Estimated by a model fitted to DFT

We ran ML-HSE on the F_{O}-P_{Ga} complex in IGZO (space group P2/m) (ordered alloy) and found that its binding energy of the complex for F_{O}^1+ + P_{Ga}^0 ⇌ (F_{O}–P_{Ga})^1+ (positive if bound) is 0.43 eV. We ran estimated HSE on the Sn_{Ga}-Co_{i} complex in beta-gallia and found that its binding energy of the complex for Sn_{Ga}^1+ + Co_{i}^2+ ⇌ (Sn_{Ga}–Co_{i})^3+ (positive if bound) is -1 eV. We ran ML-predicted HSE on F on O's site next to Mn on Hf's site in monoclinic HfO2 (space group P21/c) and found that its binding energy of the complex for neutral defects (positive if bound) is 4.18 eV. When C on La's site next to Zr on La's site in rhombohedral LaAlO3 (space group R-3c) is calculated with ML-estimated HSE (remark: shallow levels aren't counted), the triple acceptor level (2−/3−) above E_v is 4.63 eV.